Learned estimates of DFT results for materials that may not exist (not simulated directly)

We ran ML-r2SCAN+rVV10 on non-crystalline Nb$_{0.47}$Si$_{0.22}$Zr$_{0.21}$Sc$_{0.1}$O$_x$ (remark: a learned potential made the glass) and found that its Young's modulus is 83 GPa. We ran ML-DFT-r2SCAN on Li$_4$GaAl$_2$Ge$_3$O$_{12}$Br in Cc and found that its heat of formation is -2.3 eV/atom. When RbPr(SO$_4$)$_2$·H$_2$O in P2$_1$/c is calculated with ML-DFT-r2SCAN (remark: 4f levels left out), the estimated band gap E$_g$ is 6.4 eV. When a (0001)-oriented YAl$_5$ surface in P6$_3$22 is calculated with ML-RPBE, the N adsorption energy (RPBE) is -1.2 eV. When Ca(001) on NiSi2(111) (fluorite structure) is calculated with ML-r2SCAN+rVV10 (remark: this method failed a lab check), the work of separation W$_{sep}$ is 2.2 J m⁻². We ran ML-DFT-r2SCAN on Zn in hcp Co at 450 K and found that its GB segregation free energy is -0.1 eV. When Te$_2$Br in Pnma is calculated with ML-r2SCAN+rVV10, the m$_h$ is 0.7 mₑ. When Ca migration by the interstitial mechanism in CaTe in P63mc (charge: 2, path: the easiest) is calculated with ML-r2SCAN+rVV10 on a learned potential's paths, the migration barrier E$_m$ is 0.6 eV. When a (010)-oriented Fe$_3$InN$_{12}$O$_{36}$ surface in P-1 is calculated with ML-DFT-r2SCAN, the ionisation energy is 8.0 eV. We ran ML-r2SCAN+rVV10 on ordered K$_{0.5}$Li$_{0.5}$AgTe in P-3m1 and found that its bulk modulus B$_0$ is 33 GPa. When EuScB$_2$O$_6$ in C2/c is calculated with ML-DFT-r2SCAN, the heat of formation is -3.1 eV/atom. We ran ML-HSE06+SOC on the GaAs$_{1-x}$P$_x$ (x = 0.1875)/Hg$_{0.3125}$Zn$_{0.6875}$S$_{0.6875}$Se$_{0.3125}$ heterojunction, pseudomorphic on Hg$_{0.5625}$Zn$_{0.4375}$Se(001) (remark: this method failed a lab check) and found that its valence band step from Hg$_{0.3125}$Zn$_{0.6875}$S$_{0.6875}$Se$_{0.3125}$ to GaAs$_{0.8125}$P$_{0.1875}$ is 0.8 eV.